Rough figures, taken from calculations and perturbed at random

Within approximate DFT-HSE06, Sn on Si's site next to interstitial Li in diamond cubic Si (Fd-3m) is found to have an E_b (Fermi energy at mid-gap, positive = bound) of -0.13 eV.